Estimates, from a fitted model

Columns: ML-estimated average volume per atom [Å³ per atom]; ML-estimated bulk modulus [GPa]; ML-estimated elastic modulus E [gigapascals]; ML-estimated Debye temperature [kelvin]; ML-estimated heat of formation [eV/atom]
PdSmGe is 20 107 124 268 -1.0
Ga12CoSb2W2O30 is 11.1 175 183 490 -2.1
CdAl2F8 is 12.4 74 104 443 -3.5
LiYbNiWO6 is 10.7 145 179 415 -2.5
P4/mnc CoHo4B14 is 10.4 182 340 671 -0.62
AlP3Br9N3 is 28 11.8 16.0 144 -0.64
P-1 MoLuBrO4 is 17.2 60 68 260 -2.5
F-43m NiIn7O8Si is 15.0 122 125 349 -1.7